Estimated by a model fitted to DFT

formula & symmetry & case & functional & remark & result \\
\hline
orthorhombic YF3 & - & migration of the W interstitial, q=0 & ML-HSE06 & - & migration barrier 1.34 eV \\
ordered Hf0.5Zr0.5O2 & Pc, #7 & Na_i-Fe_Zr pair, alloy in an ordered configuration & surrogate HSE06 & - & Eb (energy released on pairing) for Fe_Zr^- + Na_i^+ -> (Fe_Zr–Na_i)^0 0.55 eV \\
hafnon (HfSiO4) & - & Zr_Hf-Nb_Si pair & ML-estimated HSE06 & shallow levels aren't counted & charge-state transition level (+/0) under the CBM 2.72 eV \\
monoclinic HfO2 & - & V_Hf-Ba_Hf pair & ML-predicted HSE06 & - & Eb (energy released on pairing) for Ba_Hf^0 + V_Hf^0 -> (Ba_Hf–V_Hf)^0 2.66 eV \\